CaCuInS3 (P21/m) was studied in ML-r²SCAN, where its B<sub>0</sub> equals 65 GPa.